crystal  space group  case  theory  result
Sc  P6/mmm, #191  single niobium impurity atom  ML-r²SCAN  solution energy E$_{sol}$ (elemental solute reference) 0.67 eV
Ag(111) on NaTaO3(001) (orthorhombic perovskite structure)  -  -  ML-r2SCAN+rVV10 with HSE06 band edges  φ$_{Bn}$ 0.27 eV